ML estimates.

At the ML-r2SCAN with HSE06's shift level, amorphous Hf-Te-Ge-O (cation ratio Hf:Te:Ge = 63:19:18) (remark: a learned potential made the glass; this method failed a lab check) shows an estimated Tauc gap of 4.38 eV.